ML estimates for materials that may not exist (not calculations):

Mg2Ti3Pd3N4O8 [P1] was studied in ML-DFT (r2SCAN), where its direction-averaged phonon thermal conductivity of the isotopically pure crystal at 300 K from the Boltzmann transport equation with r2SCAN equals 10.2 W/mK.
Within ML-r2SCAN+U, NdLuTi2O7 [Ima2] (at 300 K) is found to have an isotopically pure κ_ph of 2.16 W/mK.
Within ML-r2SCAN+rVV10, KMgCd2CuSe5 [P21212] is found to have a direction-averaged phonon thermal conductivity of the isotopically pure crystal at 300 K from the Boltzmann transport equation with r2SCAN of 0.88 W/mK.
Within ML-DFT (r2SCAN), intermetallic Rb2MgSn [Cmcm] is found to have a direction-averaged phonon thermal conductivity of the isotopically pure crystal at 300 K from the Boltzmann transport equation with r2SCAN of 0.70 W/mK.
Within ML-DFT (r2SCAN), cobalt aluminum oxide (CoAlO3) [R3c] (temperature: 300) is found to have a direction-averaged phonon thermal conductivity of the isotopically pure crystal at 300 K from the Boltzmann transport equation with r2SCAN of 52 W/mK.
KNaS2O7 [P-1] (T = 300 K) was studied in ML-DFT (r2SCAN), where its isotopically pure κ_ph equals 0.76 W/mK.
Within ML-r2SCAN+rVV10, ZnAlPSe [P21/c] is found to have a direction-averaged phonon thermal conductivity of the isotopically pure crystal at 300 K from the Boltzmann transport equation with r2SCAN of 10.7 W/mK.
potassium niobium sulfide (K3NbS4) [Pnma] (T = 300 K) was studied in ML-r2SCAN+rVV10, where its isotopically pure κ_ph equals 0.42 W/mK.
Within ML-r2SCAN+rVV10, cesium iron vanadium sulfide (Cs2FeVS4) [Fddd] (T = 300 K) is found to have an isotopically pure κ_ph of 1.26 W/mK.
calcium chromium tungsten oxide (Ca2CrWO8) [Cc] (T = 300 K) was studied in ML-r2SCAN+U, where its isotopically pure κ_ph equals 1.40 W/mK.
TiGaAsPbO6 [P-1] (T = 300 K) was studied in ML-DFT (r2SCAN), where its isotopically pure κ_ph equals 1.96 W/mK.
sodium rhenium oxide (Na5ReO6) [C2/m] (T = 300 K) was studied in ML-DFT (r2SCAN), where its isotopically pure κ_ph equals 2.83 W/mK.
alunite (KAl3(SO4)2(OH)6) (temperature: 300) was studied in ML-DFT (r2SCAN), where its direction-averaged phonon thermal conductivity of the isotopically pure crystal at 300 K from the Boltzmann transport equation with r2SCAN equals 4.7 W/mK.
Within ML-DFT (r2SCAN), silver gold scandium oxide (AgAuSc2O4) [P-6m2] (T = 300 K) is found to have an isotopically pure κ_ph of 17.8 W/mK.
double perovskite Sr2InSbO6 (T = 300 K) was studied in ML-DFT (r2SCAN), where its isotopically pure κ_ph equals 3.6 W/mK.
ordered Mg0.5Zn0.5Sb [Pca21] (T = 300 K) was studied in ML-r2SCAN+rVV10, where its isotopically pure κ_ph equals 1.73 W/mK.
Within ML-DFT (r2SCAN), BiCu2O2(SbO4) [P-1] (at 300 K) is found to have an isotopically pure κ_ph of 3.9 W/mK.
Cs6NpU2Ru9O36 [P4/n] (T = 300 K) was studied in ML-DFT (r2SCAN), where its isotopically pure κ_ph equals 0.91 W/mK.
Within ML-DFT (r2SCAN), calcium copper zinc oxide (Ca7CuZn8O16) [I4/mmm] (T = 300 K) is found to have an isotopically pure κ_ph of 3.8 W/mK.
MgAl2GeN4 [I-42m] (T = 300 K) was studied in ML-DFT (r2SCAN), where its isotopically pure κ_ph equals 104 W/mK.
palladium titanium oxide (Pd3TiO8) [P21/c] was studied in ML-DFT (r2SCAN), where its direction-averaged phonon thermal conductivity of the isotopically pure crystal at 300 K from the Boltzmann transport equation with r2SCAN equals 19.2 W/mK.
Ra2La2MgTe2O12 [R-3] (at 300 K) was studied in ML-r2SCAN+U, where its isotopically pure κ_ph equals 2.93 W/mK.
Ga4B6O15 [R3] was studied in ML-DFT (r2SCAN), where its direction-averaged phonon thermal conductivity of the isotopically pure crystal at 300 K from the Boltzmann transport equation with r2SCAN equals 7.8 W/mK.
Within ML-DFT (r2SCAN), Ba3Ra3Na2Ta2O12 [R-3c] (T = 300 K) is found to have an isotopically pure κ_ph of 1.66 W/mK.